ML-r2SCAN+rVV10 gives amorphous Si–Li–O–N (28.1 at.% Si, 12.6 at.% Li, 52.7 at.% O and 6.5 at.% N) (remark: a learned potential made the glass) an average cation CN of 3.9.